Machine-learning estimates, not calculations

| compound | symmetry | case | method | remark | result |
|---|---|---|---|---|---|
| monoclinic HfO2 | - | As on O's site next to interstitial N | estimated HSE06 | shallow levels aren't counted | thermodynamic charge transition level (+2/0) from the valence band 2.57 eV |
| monoclinic ZrO2 | - | C_Zr-F_i complex | surrogate HSE06 | shallow levels aren't counted | transition level above valence band (0/-1) 1.38 eV |
| α-Al2O3 | - | nearest-neighbour configuration of Ge at a site normally held by Al and Se substituting for O | ML-HSE06 | shallow levels aren't counted | ε(-2/-3) above the valence band maximum 7.6 eV |
| 3C-SiC | F-43m | substitutional Fe on the Si sublattice beside As in place of one C atom | ML-predicted HSE06 | shallow levels aren't counted | transition level above valence band (+2/+1) 0.1 eV |
| α-quartz SiO2 | - | nearest-neighbor pair of Fe on the Si site and C replacing a Si atom | ML-predicted HSE06 | shallow levels aren't counted | transition level above valence band (+2/+1) 0.07 eV |